According to ML-r2SCAN+rVV10 with HSE06 band edges, Pb (111) on TiO₂ (101) (rutile structure) has an electron barrier of 0.39 eV.